Machine-learning estimates for materials that may not exist

With ML-r2SCAN, we obtain for Ca<sub>2</sub>ZnO<sub>3</sub> [Cmc2<sub>1</sub>, no. 36] an electronic permittivity of 3.39.

With ML-r2SCAN, we obtain for BaBi<sub>2</sub>O<sub>4</sub> [P-1, no. 2] an electronic permittivity of 4.44.

Calculations on Tl<sub>4</sub>MgF<sub>6</sub> [P4/mnc, no. 128] with ML-HSE06 yield an electronic permittivity of 3.41.

Calculations on La<sub>3</sub>HfO<sub>5</sub>N [P-3m1, no. 164] with ML-HSE06 yield an electronic permittivity of 4.69.

Calculations on CsRb<sub>5</sub>Cl<sub>6</sub> [C2/m, no. 12] with ML-r2SCAN and r2SCAN+rVV10 yield an electronic permittivity of 2.30.

Calculations on Bi<sub>5</sub>PS<sub>6</sub> [Cmc2<sub>1</sub>, no. 36] with ML-r2SCAN yield an electronic permittivity by r2SCAN of 13.7.

Calculations on BiBe<sub>2</sub>AlO<sub>6</sub> [R3, no. 146] with ML-r2SCAN yield an electronic permittivity of 4.57.

Calculations on Y<sub>4</sub>GaSn<sub>2</sub>Mo<sub>4</sub>Se<sub>13</sub> [F-43m, no. 216] with ML-HSE06 yield an electronic permittivity of 10.0.

With ML-r2SCAN, we obtain for RbGa<sub>3</sub>F<sub>8</sub> [P-3m1, no. 164] an electronic permittivity by r2SCAN of 2.29.

With ML-r2SCAN+U and HSE06, we obtain for AgNiYF6 [P-31c] an electronic permittivity of 2.25.

Calculations on MoS2O7 [P21/c] with ML-HSE06 yield an electronic permittivity of 3.16.

With ML-HSE06, we obtain for Cs<sub>2</sub>MoOCl<sub>5</sub> [Cmcm, no. 63] an electronic permittivity of 2.92.